Neural-network predictions for possibly hypothetical materials (not first-principles results).

FeHfO28Si12 in C2/m, no. 12 was studied in ML-r2SCAN+U, where its E_form equals -3.0 eV per atom.

Sr2TeSe5 in Cmm2 was studied in ML-r2SCAN+D4, where its E_form equals -1.1 eV per atom.

H14N4O3SSi13 in P-1, no. 2 was studied in ML-r2SCAN+rVV10, where its E_form equals -0.5 eV per atom.

C19H17ClO in P2_1, no. 4 was studied in ML-r2SCAN+rVV10, where its E_form equals -0.1 eV per atom.